Estimated by a model fitted to DFT

When S migration by the vacancy mechanism in SiC (space group P63mc) (4H, on C's site, paired with a vacancy of C, charge -2) is calculated with surrogate DFT-r2SCAN, the migration barrier is 3.91 eV.

When vacancy-mediated Se diffusion on the N sublattice in wurtzite AlN (charge state 0) is calculated with ML-predicted DFT-r2SCAN, the migration barrier is 5.18 eV.

When interstitial Br (Br_i) diffusion in zinc-blende GaP (charge state +1) is calculated with surrogate DFT-HSE06, the migration barrier is 1.29 eV.

We ran ML-predicted DFT-r2SCAN on vacancy-mediated Bi diffusion on the C sublattice in diamond-cubic C (charge state +1) and found that its migration barrier is 10.53 eV.